Surrogate-model predictions

Hf0.5Zr0.5O2 in hafnia's polar orthorhombic form, with Hf and Zr in alternate (001) planes, Mn_Hf-Sc_Hf pair by surrogate HSE06 -> binding energy for Mn_Hf(-3) + Sc_Hf(-1) → Mn_Hf–Sc_Hf(-4) -0.35 eV
rutile SnO2, interstitially diffusing Mo with charge +4 by ML-r2SCAN -> rate-limiting migration barrier 1.41 eV
bixbyite In2O3, interstitial C paired with W on the In sublattice at nearest-neighbour distance by ML-HSE06 -> defect-pair binding energy for W_In(+3) + C_i(+4) → W_In–C_i(+7) -3.74 eV
ZnSe (F-43m), Ru_i with charge +4, zinc-blende by surrogate HSE06 -> energy barrier for diffusion (excluding formation) 1.5 eV
monoclinic ZrO2, Hf_Zr-Ni_Zr complex by surrogate HSE06 (remark: shallow levels aren't counted) -> -2/-3 ionization level above the VBM 5.02 eV
hexagonal La2O3 (P-3m1), Mo_La-H_i pair by ML-estimated HSE06 -> energy released by the reaction Mo_La(+1) + H_i(+1) → Mo_La–H_i(+2) 0.26 eV
beta-Ga2O3 (C2/m), nearest-neighbor pair of an extra, interstitial Fe atom and a Cr_i interstitial by ML-HSE06 (remark: shallow levels aren't counted) -> +4/+3 level relative to the VBM 1.61 eV
crystalline InGaZnO4, with Ga and Zn ordered in rows, Al_Ga substitutional defect as a nearest neighbour of Fe at a site normally held by Ga by surrogate HSE06 (remark: shallow levels aren't counted) -> (0/-1) level measured from the valence band maximum 2.76 eV
zinc-blende ZnS (F-43m), substitutional gallium on the zinc sublattice beside chlorine on the sulfur site by surrogate HSE06 -> binding energy for Cl_S(+1) + Ga_Zn(-1) → Cl_S–Ga_Zn(0) 1.02 eV
silicon, Lu_Si-Pt_Si pair by ML-estimated HSE06 -> binding energy (positive if they attract) (Lu_Si(0) + Pt_Si(0) → Lu_Si–Pt_Si(0)) 1.29 eV
4H-SiC, tin replacing a carbon atom next to substitutional tin on the silicon sublattice by surrogate HSE06 -> complex binding energy with E_F at the conduction band's bottom -0.48 eV
Co, substitutional B on the Co sublattice diffusing with a Co vacancy, hcp by ML-estimated r2SCAN -> long-range migration barrier 0.76 eV